Estimates, from a fitted model

Each compound, then its ML-estimated temperature of fusion [K]
Te3PbRh4: 1382
Cs2Ge(PtSe3)2: 1004
Cs2Mg3S4: 1480
MoBr2 (#12): 785
Yb4C3: 1657
Sc2Sn: 2118
Er4Zn2As5: 1834
CsBiF4: 877
ScBr3: 1009
ClCrI4Sn: 640
Ta2C0.9016N0.0184: 3419
AlTeBr7 (#7): 435
CeIn: 1500
Tb3YbIr9Rh2Pb: 2005
BaGa2Ge2Se8: 1127
Gd2Co2SeCl8: 877